Surrogate-model predictions

α-quartz GeO2 (P3_121, trigonal), magnesium–sodium complex (Mg_Ge–Na_i); surrogate HSE06 (remark: shallow levels aren't counted); (0/−) charge transition level above the VBM: 2.16 eV
β-Si3N4 (P6_3/m, hexagonal), selenium–tin complex (Se_N–Sn_Si); ML-predicted HSE06 (remark: shallow levels aren't counted); (−/3−) charge transition level above the VBM: 5.62 eV
cubic Y2O3 (Ia-3), Ca on Y's site next to Lu on Y's site; ML-HSE06 (remark: shallow levels aren't counted); (+/0) charge transition level above the VBM: 0.55 eV
4H-SiC (P6_3mc, hexagonal), fluorine–niobium complex (F_C–Nb_Si); ML-HSE06 (remark: shallow levels aren't counted); (2+/+) charge transition level above the VBM: 1.41 eV
ZrSiO4 (I41/amd), N on O's site next to Zn on Zr's site; ML-predicted HSE06 (remark: shallow levels aren't counted); (2−/3−) charge transition level above the VBM: 3.58 eV
α-quartz SiO2 (P3_221, trigonal), lutetium–tin complex (Lu_Si–Sn_Si); ML-predicted HSE06 (remark: shallow levels aren't counted); (0/−) charge transition level above the VBM: 2.22 eV
InGaZnO4 (P2/m), Ta on Ga's site next to interstitial Be, an ordered alloy; surrogate HSE06 (remark: shallow levels aren't counted); (4+/2+) charge transition level above the VBM: 2.72 eV
ZB InP, indium–scandium complex (In_P–Sc_In); ML-HSE06 (remark: shallow levels aren't counted); (2+/+) charge transition level above the VBM: 0.2 eV
beta-Ga2O3 (C2/m, monoclinic), fluorine–carbon complex (F_O–C_i); estimated HSE06 (remark: shallow levels aren't counted); (+/−) charge transition level above the VBM: 4.14 eV
alpha-Al2O3, lithium–titanium complex (Li_Al–Ti_Al); ML-predicted HSE06 (remark: shallow levels aren't counted); (0/−) charge transition level above the VBM: 1.02 eV
rutile TiO2 (P42/mnm), Ta on Ti's site next to Ti on O's site; ML-estimated HSE06 (remark: shallow levels aren't counted); (0/−) charge transition level above the VBM: 3.33 eV
monoclinic HfO2, hydrogen–manganese complex (H_i–Mn_i); estimated HSE06 (remark: shallow levels aren't counted); (+/0) charge transition level above the VBM: 3.64 eV
2H-WSe2, silicon–tin complex (Si_Se–Sn_W); ML-estimated HSE06 (remark: shallow levels aren't counted); (0/−) charge transition level above the VBM: 0.36 eV
ordered Hf0.5Zr0.5O2 (Pc, monoclinic), carbon–hydrogen complex (C_Zr–H_i), ordered alloy; ML-predicted HSE06 (remark: shallow levels aren't counted); (3−/5−) charge transition level above the VBM: 5.17 eV
diamond-cubic Ge, pair made of a carbon interstitial defect and a vanadium interstitial defect; surrogate HSE06 (remark: shallow levels aren't counted); (+/0) charge transition level above the VBM: 0.49 eV
MgO (Fm-3m, cubic), zinc–zirconium complex (Zn_Mg–Zr_Mg); ML-estimated HSE06 (remark: shallow levels aren't counted); (0/−) charge transition level above the VBM: 6.2 eV
hexagonal GaN, germanium–manganese complex (Ge_Ga–Mn_i); ML-HSE06 (remark: shallow levels aren't counted); (4+/3+) charge transition level above the VBM: 0.05 eV
C (Fd-3m), Br on C's site next to F on C's site; ML-estimated HSE06 (remark: shallow levels aren't counted); (3+/2+) charge transition level above the VBM: 0.14 eV
wurtzite AlN (P63mc), Ga on Al's site next to Sn on Al's site; ML-estimated HSE06 (remark: shallow levels aren't counted); (+/−) charge transition level above the VBM: 4.49 eV
zincite (ZnO), hafnium–nitrogen complex (Hf_Zn–N_O); estimated HSE06 (remark: shallow levels aren't counted); (2+/+) charge transition level above the VBM: 0.09 eV
rhombohedral LaAlO3 (R-3c), In on La's site next to interstitial Ni; ML-predicted HSE06 (remark: shallow levels aren't counted); (−/2−) charge transition level above the VBM: 5.23 eV
cubic In2O3, nitrogen–potassium complex (N_O–K_i); ML-predicted HSE06 (remark: shallow levels aren't counted); (2+/+) charge transition level above the VBM: 1.32 eV
diamond cubic Si (Fd-3m), interstitial Cl next to interstitial Li; ML-HSE06 (remark: shallow levels aren't counted); (+/0) charge transition level above the VBM: 0.82 eV
rutile SnO2, chlorine–iodine complex (Cl_O–I_O); ML-estimated HSE06 (remark: shallow levels aren't counted); (4+/2+) charge transition level above the VBM: 0.14 eV
zinc-blende ZnS (F-43m), Cu on Zn's site next to Sc on Zn's site; surrogate HSE06 (remark: shallow levels aren't counted); (+/0) charge transition level above the VBM: 0.46 eV
CaF2 (Fm-3m), Al on Ca's site next to Na on Ca's site; ML-estimated HSE06 (remark: shallow levels aren't counted); (+/0) charge transition level above the VBM: 0.99 eV